Q: What does ML-r²SCAN give for the (310) face of tetragonal HfTa3AlRhC5 (space group I4mm, no. 107)?
A: The work function is 3.8 eV.